Estimates from a network trained on simulations for possibly hypothetical materials (not simulated directly).

[ML-r2SCAN] AgBiSc4Se8 in R3m: effective hole mass along the crystallographic c axis = 1.14 m_0
[ML-r2SCAN] RuV3O9 in C2/c: effective hole mass along the crystallographic c axis = 3.2 m_0
[ML-r2SCAN+rVV10] CsNaB2Br8 in P-1: effective hole mass along the crystallographic c axis = 5.9 m_0
[ML-r2SCAN+U] SrPb(SO4)2 in C2/m: effective hole mass along the crystallographic c axis = 3.8 m_0
[ML-r2SCAN] SrIr2F8 in I422: effective hole mass along the crystallographic c axis = 8.4 m_0
[ML-r2SCAN+rVV10] NiH8N2Cl2F2 in P1: effective hole mass along the crystallographic c axis = 3.2 m_0
[ML-r2SCAN+rVV10] Ca2InBiAs4H4S11 in P-1: effective hole mass along the crystallographic c axis = 1.80 m_0
[ML-r2SCAN+rVV10] Ca2BeHgTe2Se2 in I-42d: effective hole mass along the crystallographic c axis = 1.15 m_0
[ML-r2SCAN] Na2TlFeS4 in P2: effective hole mass along the crystallographic c axis = 3.3 m_0
[ML-r2SCAN] SrPd2S3 in P41212: effective hole mass along the crystallographic c axis = 1.30 m_0
[ML-r2SCAN+rVV10] AgYSnTe3 in Cmcm: effective hole mass along the crystallographic c axis = 0.64 m_0
[ML-r2SCAN+U] Cr2FeSb5Br8O6 in P-3m1: effective hole mass along the crystallographic c axis = 7.0 m_0
[ML-r2SCAN] SrMgAg4F16 in P21: effective hole mass along the crystallographic c axis = 15.9 m_0
[ML-r2SCAN] K2MgPuO6 in P1: effective hole mass along the crystallographic c axis = 9.6 m_0
[ML-r2SCAN] Er2TeH2S in P-6m2: effective hole mass along the crystallographic c axis = 1.31 m_0
[ML-r2SCAN+rVV10] BaK2CeCl8 in P-1: effective hole mass along the crystallographic c axis = 5.5 m_0
[ML-r2SCAN+rVV10] Ag8SnTe6 in Pmn21: effective hole mass along the crystallographic c axis = 1.09 m_0
[ML-r2SCAN+U] Li2MnHfO4 in P21/m: effective hole mass along the crystallographic c axis = 7.9 m_0
[ML-r2SCAN+rVV10] Cs4BaPdI2Cl6 in P1: effective hole mass along the crystallographic c axis = 5.9 m_0
[ML-r2SCAN+rVV10] Ba3ZnSnSb2 in P-1: effective hole mass along the crystallographic c axis = 0.83 m_0
[ML-r2SCAN+rVV10] NO3Cl in Fmm2: effective hole mass along the crystallographic c axis = 8.0 m_0
[ML-r2SCAN] CaNa2F8 in I422: effective hole mass along the crystallographic c axis = 5.6 m_0
[ML-r2SCAN+rVV10] Nd2Y9As5Se2S18 in Cmc21: effective hole mass along the crystallographic c axis = 1.53 m_0
[ML-r2SCAN] Lu6Cr2O15 in Ccc2: effective hole mass along the crystallographic c axis = 6.3 m_0
[ML-r2SCAN+rVV10] LiBaPaS4 in Imma: effective hole mass along the crystallographic c axis = 1.92 m_0
[ML-r2SCAN+rVV10] In4TeS3 in P3221: effective hole mass along the crystallographic c axis = 0.66 m_0
[ML-r2SCAN+U] Ba2GaWO6 in R-3m: effective hole mass along the crystallographic c axis = 8.1 m_0
[ML-r2SCAN] Ca(BH4)2 in P42/m: effective hole mass along the crystallographic c axis = 1.98 m_0
[ML-r2SCAN] P4Se4Cl3O16F in P-1: effective hole mass along the crystallographic c axis = 4.8 m_0
[ML-r2SCAN+rVV10] RbO2N2Br3 in P21: effective hole mass along the crystallographic c axis = 4.9 m_0
[ML-r2SCAN] K2AgRhCl6 in R3: effective hole mass along the crystallographic c axis = 3.5 m_0
[ML-r2SCAN] Na3SbIr2W3O18 in Pbcn: effective hole mass along the crystallographic c axis = 5.7 m_0